tantalum diboride [P6_3/mmc]
functional: ML-r²SCAN
orientation-averaged linear expansion coefficient α(300 K): 5.9 ppm/°C

a-HfO2 with a FeNi metal gate, with 4.5 interfacial O atoms per nm²
functional: ML-r²SCAN
remark: a learned potential made the glass
unrelaxed work of separation: 2.72 J/m^2

AgIn3P2S2 [P-4m2], interstitial H
functional: ML-HSE06
remark: further charges may be stable
ε(1+/0) − Ev: 1.15 eV

Zn(0001) contact to 1L ZrNCl
functional: ML-r2SCAN+rVV10 with HSE06 band edges
remark: this method failed a lab check
electron injection barrier: 0.20 eV

Sr2LaSc4Sb4Bi3 [I4/mmm]
functional: ML-r²SCAN
G: 28.9 GPa

La5Ir2O12 [C2/m], O-on-Ir antisite
functional: ML-HSE06
remark: further charges may be stable
ε(1+/0) − Ev: 0.46 eV

SrZr3Zn4 [P6_3/mmc]
functional: ML-HSE06
estimated band gap: 0.00 eV

a-SrO0.61N0.26/InSb gate stack
functional: ML-r2SCAN with hybrid band edges
remark: a learned potential made the glass; this method failed a lab check
conduction band offset (Sr1O0.61N0.26 minus InSb): 1.49 eV

Li2MgSi3O8 (001) surface [Cm]
functional: ML-r²SCAN
ionization potential: 6.44 eV

PaTi30N31 [R-3]
functional: ML-r²SCAN
G: 190 GPa

C14H14CdCl2N2O4 [P-1]
functional: ML-HSE06
estimated band gap: 3.69 eV

Sc2Ni15Rh2 [R-3m]
functional: ML-r²SCAN
formation energy per atom: -0.16 eV per atom

melt-quenched amorphous Se45Ge29Sb17Te9
functional: ML-r2SCAN+D3
remark: a learned potential made the glass
estimated E_gap (excl. tail states): 1.35 eV

ZnBiS3 [C2/m]
functional: ML-r2SCAN+rVV10
remark: without LO-TO splitting
maximum zone-center phonon frequency (no LO-TO splitting): 375 cm-1

TiMnGa4Co37Ge15 (021) surface [Cmmm]
functional: ML-r²SCAN
surface energy: 1.82 J/m^2

YPO4(100)–Nb(110) interface
functional: ML-r2SCAN+rVV10 with HSE06 band edges
electron injection barrier: 3.07 eV